Surrogate-model predictions

Fm-3m Rh2P(111) on R-3m Th3N4(0001) by ML-estimated r²SCAN+rVV10 (remark: this method failed a lab check: work of separation) -> W$_{sep}$ 2.2 J m-2
YPd$_3$ (110) (Pm$\bar{3}$m)/LiZnP (110) (F$\bar{4}$3m) interface by ML-estimated r²SCAN+rVV10 (remark: this method failed a lab check: work of separation) -> W$_{sep}$ 2.5 J m-2
R-3m PtCoO2(01-12) on P63/mmc V2GaC(0001) by ML-estimated r²SCAN+rVV10 -> W$_{sep}$ 4.7 J m-2
P63/mmc Be(0001) on P-3m1 BaMg2As2(10-11) by ML-estimated r²SCAN+rVV10 (remark: this method failed a lab check: work of separation) -> W$_{sep}$ 0.9 J m-2
CuTe (001) (Pmmn)/ScGe (001) (Cmcm) interface by ML-estimated r²SCAN+rVV10 -> W$_{sep}$ 0.8 J m-2
CdS (0001)A (P6$_3$mc)/K$_2$PdCl$_4$ (100) (P4/mmm) interface by ML-estimated r²SCAN+rVV10 -> W$_{sep}$ 0.2 J m-2
Fe (110) (Im$\bar{3}$m)/Al$_5$C$_3$N (0001) (P6$_3$/mmc) interface by ML-estimated r²SCAN+rVV10 (remark: this method failed a lab check: work of separation) -> W$_{sep}$ 1.8 J m-2
Pm-3m YZn(100) on Fm-3m Cu(111) by ML-estimated r²SCAN+rVV10 -> W$_{sep}$ 3 J m-2
Ni$_3$N (10$\bar{1}$1) (P6$_3$22)/BaGeO$_3$ (001) (P2$_1$2$_1$2$_1$) interface by ML-estimated r²SCAN+rVV10 (remark: this method failed a lab check: work of separation) -> W$_{sep}$ 1.4 J m-2
Co (0001) coating on wurtzite-type BeO (10$\bar{1}$0) by ML-estimated r²SCAN+rVV10 (remark: this method failed a lab check: a work of adhesion's change between two substrates) -> W$_{sep}$ 0.9 J m-2
YPd$_3$ (100) (Pm$\bar{3}$m)/SrTl (110) (Pm$\bar{3}$m) interface by ML-estimated r²SCAN+rVV10 -> W$_{sep}$ 2.6 J m-2
LaGaO$_3$ (001) (Pnma)/Ga$_2$AsP (112) (P$\bar{4}$m2) [zincblende (110)] interface by ML-estimated r²SCAN+rVV10 -> W$_{sep}$ 1.5 J m-2